Surrogate-model predictions for real and hypothetical materials (not calculations)

- ordered Cd0.5Zn0.5Se in I-42d, no. 122, Na interstitial, growth conditions most conducive to defect formation: ML-r2SCAN+rVV10 with HSE06 band edges (remark: further charges may be stable) ΔH_f (E_F = E_VBM + E_g/2) 0.45 eV
- Cu2MgSiTe3S in Cm, no. 8, substitutional Al on the Mg site, growth conditions most conducive to defect formation: ML-r2SCAN+rVV10 with HSE06 band edges (remark: further charges may be stable) ΔH_f (E_F = E_VBM + E_g/2) 1.06 eV
- CdSbP in C2, C on P's site, in the growth that favours it most: ML-r2SCAN+rVV10 with HSE06 band edges (remark: further charges may be stable) ΔH_f (E_F = E_VBM + E_g/2) 2.84 eV
- Sr3(BO3)P in P63/mmc, no. 194, substitutional Li on the Sr site, growth conditions most conducive to defect formation: ML-r2SCAN with HSE06 band edges (remark: further charges may be stable) ΔH_f (E_F = E_VBM + E_g/2) 0.67 eV
- ordered Mg0.5Zn0.5O in Pna21, no. 33, substitutional Cu on the Mg site: an ML model of the study of a defect (r2SCAN, against HSE06's band edges) (remark: further charges may be stable) defect formation energy E_f (E_F at midgap, most favorable chemical potentials) 0.79 eV
- RbPaO3 in Pm-3m, no. 221, substitutional Cl on the O site: an ML model of the study of a defect (r2SCAN, against HSE06's band edges) (remark: further charges may be stable) defect formation energy E_f (E_F at midgap, most favorable chemical potentials) 1.24 eV
- ordered SnTe0.25Se0.75 in Pm, no. 6, H interstitial: an ML model of the study of a defect (r2SCAN, against HSE06's band edges) (remark: further charges may be stable) defect formation energy E_f (E_F at midgap, most favorable chemical potentials) 1.46 eV
- sodium scandium pyrophosphate in R3m, no. 160, P-on-Na antisite defect, growth conditions most conducive to defect formation: ML-r2SCAN with HSE06 band edges (remark: further charges may be stable) ΔH_f (E_F = E_VBM + E_g/2) 3.04 eV
- orthorhombic trizirconium tetranitride, substitutional C on the N site: an ML model of the study of a defect (r2SCAN+rVV10, against HSE06's band edges) (remark: further charges may be stable) defect formation energy E_f (E_F at midgap, most favorable chemical potentials) 2.24 eV
- MnAlSi in I4mm, no. 107, substitutional Ru on the Si site, growth conditions most conducive to defect formation: ML-r2SCAN with HSE06 band edges (remark: further charges may be stable) ΔH_f (E_F = E_VBM + E_g/2) 2.75 eV
- Ca4GeP4 in P42/nmc, no. 137, substitutional Sn on the Ge site, growth conditions most conducive to defect formation: ML-r2SCAN with HSE06 band edges (remark: further charges may be stable) ΔH_f (E_F = E_VBM + E_g/2) 0.22 eV
- Ba2SrO3 in Immm, no. 71, substitutional Tb on the Sr site, growth conditions most conducive to defect formation: ML-r2SCAN with HSE06 band edges (remark: further charges may be stable) ΔH_f (E_F = E_VBM + E_g/2) -1.36 eV
- PoTiO3 in P4mm, Ti on Po's site, in the growth that favours it most: ML-r2SCAN with HSE06 band edges (remark: further charges may be stable) ΔH_f (E_F = E_VBM + E_g/2) 2.31 eV
- AgCS2 in I-42d, C on S's site, in the growth that favours it most: ML-r2SCAN with HSE06 band edges (remark: further charges may be stable) ΔH_f (E_F = E_VBM + E_g/2) 3.41 eV
- ordered Ga0.875Al0.125P in P31c, no. 159, substitutional vanadium on the Ga site, growth conditions most conducive to defect formation: ML-r2SCAN+rVV10 with HSE06 band edges (remark: further charges may be stable) ΔH_f (E_F = E_VBM + E_g/2) 1.54 eV
- ZnGaAlO4 in Imma, no. 74, substitutional Er on the Zn site: an ML model of the study of a defect (r2SCAN, against HSE06's band edges) (remark: further charges may be stable) defect formation energy E_f (E_F at midgap, most favorable chemical potentials) 0.82 eV
- LiHo3Ge2O8F2 in C2/c, no. 15, substitutional Zr on the Ho site, growth conditions most conducive to defect formation: ML-r2SCAN with HSE06 band edges (remark: further charges may be stable) ΔH_f (E_F = E_VBM + E_g/2) 0.05 eV
- indium titanate in Pnma, no. 62, substitutional Au on the In site, growth conditions most conducive to defect formation: ML-r2SCAN with HSE06 band edges (remark: further charges may be stable) ΔH_f (E_F = E_VBM + E_g/2) 2.20 eV
- ordered Mg0.4Cd0.6Te0.2S0.8 in I-4m2, no. 119, substitutional Li on the Mg site: an ML model of the study of a defect (r2SCAN+rVV10, against HSE06's band edges, with one trapped carrier's self-interaction removed) (remark: further charges may be stable) defect formation energy E_f (E_F at midgap, most favorable chemical potentials) 0.03 eV
- Si3N4 in P63/m, C on N's site: an ML model of the study of a defect (r2SCAN, against HSE06's band edges) (remark: further charges may be stable) defect formation energy E_f (E_F at midgap, most favorable chemical potentials) 1.45 eV
- HgBeSe2 in Pna21, no. 33, substitutional Sc on the Be site, growth conditions most conducive to defect formation: ML-r2SCAN with HSE06 band edges (remark: further charges may be stable) ΔH_f (E_F = E_VBM + E_g/2) 0.83 eV
- Mg2GeSe4 in Pnma, N on Se's site, in the growth that favours it most: ML-r2SCAN with HSE06 band edges (remark: further charges may be stable) ΔH_f (E_F = E_VBM + E_g/2) 2.28 eV
- NaAsS2 in P21/c, no. 14, S-on-Na antisite defect, growth conditions most conducive to defect formation: ML-r2SCAN with HSE06 band edges (remark: further charges may be stable) ΔH_f (E_F = E_VBM + E_g/2) 1.11 eV
- Be2GeSiP4 in I-4, Al on Si's site, in the growth that favours it most: ML-r2SCAN with HSE06 band edges (remark: further charges may be stable) ΔH_f (E_F = E_VBM + E_g/2) 0.33 eV